Values estimated by a neural network for known or invented materials (not first-principles results)

With ML-r2SCAN+rVV10 with HSE06 band edges, we obtain for orthorhombic Li₂PdO₂ (001) grown on cubic GaP (110) a VBO (Li₂PdO₂ − GaP) of -0.06 eV.

With ML-r2SCAN+rVV10 with HSE06 band edges, we obtain for C54 RuAl₂ (111) grown on orthorhombic AlInN₂ (110) [wurtzite (10-10)], lattice match 2 a VBO (RuAl₂ − AlInN₂) of 2.58 eV.

Calculations on cubic In₂O₃ (100) grown on hexagonal MoSe₂ (0001), lattice match 2 with ML-r2SCAN+rVV10 with HSE06 band edges yield a VBO (In₂O₃ − MoSe₂) of -1.82 eV.

Calculations on tetragonal ThOS (001) grown on cubic BP (110) with ML-r2SCAN+rVV10 with HSE06 band edges yield a VBO (ThOS − BP) of -1.26 eV.

With ML-r2SCAN+rVV10 with HSE06 band edges, we obtain for trigonal BaMg₂As₂ (0001) grown on InSe (0001) (P6₃/mmc) a VBO (BaMg₂As₂ − InSe) of 1.30 eV.

Calculations on P4/nmm Bi2OS2(001) on Fm-3m BaSe(100) with ML-r2SCAN+rVV10 with HSE06 band edges yield a VBO (Bi₂OS₂ − BaSe) of 0.00 eV.

With ML-r2SCAN+rVV10 with HSE06 band edges, we obtain for cubic InSb (110) grown on tetragonal MgF₂ (110) a VBO (InSb − MgF₂) of 6.49 eV.

With ML-r2SCAN+rVV10 with HSE06 band edges, we obtain for cubic Mg₂Si (110) grown on tetragonal AlInP₂ (100) [zincblende (110)] a VBO (Mg₂Si − AlInP₂) of 0.94 eV.

Calculations on orthorhombic BaB₂Se₆ (001) grown on monoclinic Ga₂O₃ (100) with ML-r2SCAN+rVV10 with HSE06 band edges yield a VBO (BaB₂Se₆ − Ga₂O₃) of 1.99 eV.

Calculations on tetragonal InGaSb₂ (100) [zincblende (110)] grown on tetragonal AgGaSe₂ (101) with ML-r2SCAN+rVV10 with HSE06 band edges yield a VBO (InGaSb₂ − AgGaSe₂) of 0.96 eV.

Calculations on cubic CdF₂ (111) grown on tetragonal CuInS₂ (110) with ML-r2SCAN+rVV10 with HSE06 band edges yield a VBO (CdF₂ − CuInS₂) of -3.99 eV.

With ML-r2SCAN+rVV10 with HSE06 band edges, we obtain for chalcopyrite MgGeP₂ (100) grown on orthorhombic perovskite GdGaO₃ (100) (remark: 4f levels left out) a VBO (MgGeP₂ − GdGaO₃) of 3.23 eV.

Calculations on cubic CdS (110) grown on cubic Cu₃TaS₄ (100) with ML-r2SCAN+rVV10 with HSE06 band edges yield a VBO (CdS − Cu₃TaS₄) of -0.51 eV.

With ML-r2SCAN+rVV10 with HSE06 band edges, we obtain for tetragonal Si₃Ge (112) [diamond structure (110)] grown on rhombohedral BaTiF₆ (01-12) a VBO (Si₃Ge − BaTiF₆) of 5.85 eV.

Calculations on Fm-3m Na2Te(110) on Pnma Sb2O5(100) with ML-r2SCAN+rVV10 with HSE06 band edges yield a VBO (Na₂Te − Sb₂O₅) of 2.31 eV.

Calculations on tetragonal BaTiO₃ (110) grown on mullite-type Bi₂Al₄O₉ (100), lattice match 2 with ML-r2SCAN+rVV10 with HSE06 band edges yield a VBO (BaTiO₃ − Bi₂Al₄O₉) of -0.38 eV.

With ML-r2SCAN+rVV10 with HSE06 band edges, we obtain for trigonal Si₃N₄ (10-10) grown on orthorhombic BaMgF₄ (010) a VBO (Si₃N₄ − BaMgF₄) of 4.37 eV.

Calculations on tetragonal CuInSe₂ (110) grown on orthorhombic CaCl₂ (110) with ML-r2SCAN+rVV10 with HSE06 band edges yield a VBO (CuInSe₂ − CaCl₂) of 3.24 eV.

Calculations on F-43m CdS(111)A on P-3m1 SrMg2N2(10-11) with ML-r2SCAN+rVV10 with HSE06 band edges yield a VBO (CdS − SrMg₂N₂) of -1.00 eV.

With ML-r2SCAN+rVV10 with HSE06 band edges, we obtain for α-Ge₃N₄ (10-10) grown on rhombohedral CuGaO₂ (01-12) a VBO (Ge₃N₄ − CuGaO₂) of -0.55 eV.

With ML-r2SCAN+rVV10 with HSE06 band edges, we obtain for Fmmm Rb2P3(111) on Pm-3m SrTiO3(110) a VBO (Rb₂P₃ − SrTiO₃) of 2.95 eV.

Calculations on cubic SnTe (110) grown on rhombohedral AgInO₂ (01-12) with ML-r2SCAN+rVV10 with HSE06 band edges yield a VBO (SnTe − AgInO₂) of 1.95 eV.

Calculations on Fm-3m CaSe(100) on R-3m MgCN2(01-12) with ML-r2SCAN+rVV10 with HSE06 band edges yield a VBO (CaSe − MgCN₂) of 1.48 eV.

Calculations on Fm-3m Li2S(111) on F-43m ZnSe(110) with ML-r2SCAN+rVV10 with HSE06 band edges yield a VBO (Li₂S − ZnSe) of -0.26 eV.

Calculations on cubic MgS (100) grown on tetragonal WO₃ (001) with ML-r2SCAN+rVV10 with HSE06 band edges yield a VBO (MgS − WO₃) of 1.81 eV.

With ML-r2SCAN+rVV10 with HSE06 band edges, we obtain for cubic SrF₂ (110) grown on α-Li₂O (111) a VBO (SrF₂ − Li₂O) of -3.85 eV.

With ML-r2SCAN+rVV10 with HSE06 band edges, we obtain for monoclinic NiWO₄ (010) grown on hexagonal GaN (11-20) a VBO (NiWO₄ − GaN) of -1.37 eV.

Calculations on trigonal HfS₂ (0001) grown on orthorhombic In₄Se₃ (010) with ML-r2SCAN+rVV10 with HSE06 band edges yield a VBO (HfS₂ − In₄Se₃) of -1.56 eV.

With ML-r2SCAN+rVV10 with HSE06 band edges, we obtain for cubic Cs₂SnCl₆ (110) grown on monoclinic In₂Ge₂O₇ (010) a VBO (Cs₂SnCl₆ − In₂Ge₂O₇) of -0.62 eV.

Calculations on P21/c La2Si2O7(011) on Pnma CaSc2O4(100) with ML-r2SCAN+rVV10 with HSE06 band edges yield a VBO (La₂Si₂O₇ − CaSc₂O₄) of -0.71 eV.

Calculations on Pnma P2O5(100) on F-43m CdS(110) with ML-r2SCAN+rVV10 with HSE06 band edges yield a VBO (P₂O₅ − CdS) of -4.71 eV.

With ML-r2SCAN+rVV10 with HSE06 band edges, we obtain for SiO₂ (101) (P4₁2₁2) grown on rhombohedral RbHoSe₂ (0001) (remark: 4f levels left out) a VBO (SiO₂ − RbHoSe₂) of -4.96 eV.